# Values estimated by a neural network for materials that may not exist (not simulated directly)

ML-r²SCAN gives Ca₂MnZr₃O₉ (P3̄, No. 147) a K of 137 GPa.

ML-r²SCAN+rVV10 shifted to the HSE06 gap gives Cs₃Rb₃CaBr₈ (R3̄m, No. 166) an index of refraction at 589 nm for light polarized perpendicular to the c-axis of 1.62.

ML-r²SCAN gives Hf11Co3Si13 (Cmmm) a reflectance at a wavelength of 450 nm of 47.1 %.

ML-r²SCAN+rVV10, against HSE06's band edges gives a vanadium atom occupying an In lattice site in thallium indium disulfide (C2/c, No. 15) a depth of the deepest CTL from the closest band edge of 0.77 eV.

ML-r²SCAN+rVV10 shifted to the HSE06 gap predicts that CsAcGa2Sn3S7 (I4/mmm) has a direct absorption onset at α = 1 μm⁻¹ of 1.42 eV.

ML-r²SCAN predicts that Sc₁₄Si₁₆IrRh (P3m1, No. 156) has a density of states at the Fermi energy of 0.413 per eV per atom.

ML-r²SCAN gives AgNi₃Be₃(BO₃)₃F₄ (R3m, No. 160) a largest squared thickness coupling factor of 0.38 %.

ML-r²SCAN predicts that Hf₃Al₁₀Ru₆Au₃ (P2/m, No. 10) has a longitudinal sound velocity of 5.42 km s⁻¹.

ML-r²SCAN gives La₅Zn₄In (P4/mmm, No. 123) a smallest intraband plasma frequency of 2.99 eV.

ML-r²SCAN+rVV10 predicts that V (110) bonded to IrSi (011) (remark: this method failed a lab check) has an equilibrium contact angle of 53 degrees.

ML-r²SCAN gives Ca2BiRhO6 (P21/c) a predicted Eg^dir of 0.57 eV.

ML-r²SCAN+rVV10 predicts that AgAl(SO₄)₂ (C2/m, No. 12) has a cohesion energy of 4.71 eV per atom.

ML-r²SCAN gives ZrCoGe (F-43m) (at 300 K) a lattice thermal conductivity κL for 100 nm grains of 9.4 W/mK.

ML-r²SCAN and r²SCAN+rVV10 gives thallium tantalum selenide (P4̄3m, No. 215) a highest longitudinal-optic (LO) polar mode frequency of 265 cm^-1.

ML-r²SCAN with spin–orbit coupling predicts that Mg₃Si₇B₂RuO₁₀F₁₀ (P1̄, No. 2) has a r2SCAN gap with SOC of 3.52 eV.

ML-r²SCAN+U predicts that Ca₃NiSb₂O₉ (P6₃/mmc, No. 194) (at a temperature of 300 K) has a 90% quantile of the κL-weighted phonon frequency distribution of 279 cm^-1.